Output of a DFT surrogate

compound & symmetry & case & theory & remark & result \\
\hline
Ba(NO2)2·H2O & #170 & - & ML-r2SCAN & - & average electron effective mass 9.1 m_0 \\
MgInVO4 (magnesium indium vanadium oxide) & #12 & - & ML-r2SCAN & - & average electron effective mass 5.2 m_0 \\
a-Sn0.74Ga0.21Al0.05O1.87 & - & - & ML-r²SCAN with HSE06's shift & a learned potential made the glass; this method failed a lab check & estimated E_g (Tauc) 2.37 eV \\
a-Si0.46Ti0.25La0.24Zr0.05O1.88 & - & - & ML-r²SCAN+rVV10 & a learned potential made the glass & mass per unit volume 3.96 g/cc \\
Cr2C (chromium carbide) & #60 & (001) face & ML-LDA & - & work function 4.57 eV \\
P-4m2 AlInP2(100) [zincblende (110)] on Fm-3m Li2Te(110), fit 2 & - & - & ML-r²SCAN+rVV10 with HSE06 band edges & - & valence band offset E_v(AlInP2) − E_v(Li2Te) 0.34 eV \\
In0.8125Al0.125Ga0.0625As/Zn0.125Mg0.875S heterostructure on a (001) GaP0.625Sb0.375 substrate & - & - & ML-HSE06 + SOC & this method failed a lab check & conduction band offset E_c(Zn0.125Mg0.875S) − E_c(In0.8125Al0.125Ga0.0625As) 0.96 eV \\
Hf14 Li7 Mg24 Sn3 Zn1 & #1 & - & ML-PBEsol & - & electrical resistivity at 300 K 68 uOhm cm \\
I1 In2 Na7 O10 & #12 & - & ML-HSE06 with spin-orbit coupling where it matters, over all directions & - & average electron effective mass 0.44 m_0 \\
Mo3Co2Si3 (molybdenum cobalt silicide) & #63 & - & ML-r2SCAN & - & formation energy -0.40 eV per atom \\
Si(001) covered by LaPb3, with interfacial N & - & - & ML-r²SCAN with HSE06 band edges & this method failed a lab check & Schottky barrier Φ_n 0.27 eV \\
MnTiSe4 (manganese titanium selenide) & #164 & - & ML-r2SCAN & - & G 16.7 GPa \\
4H-SiC with an a-Zn0.7Ta0.3O1.45 overlayer & - & - & ML-r²SCAN with hybrid band edges & a learned potential made the glass; this method failed a lab check & electron injection barrier -0.42 eV \\
a-S68Sb20Te12 & - & - & ML-r²SCAN+D3 & a learned potential made the glass & energy of formation (E_form) -0.03 eV per atom \\
ordered Zr0.25Ti0.75O2 & #13 & - & ML-r2SCAN & - & valence-band hole effective mass 2.53 m_0 \\
a-Ge21S28Sb46Se5 & - & - & ML-r2SCAN & a learned potential made the glass & static k value 27.7 \\